# ML estimates for materials that may not exist

ML-DFT (PBEsol) run on UZrC2 (space group R-3m), (0001) surface finished: work function = 3.1 eV
ML-DFT-LDA run on (112)-oriented SrCa2CuZn2Si3 surface (space group Cmcm, #63) finished: work function = 3.8 eV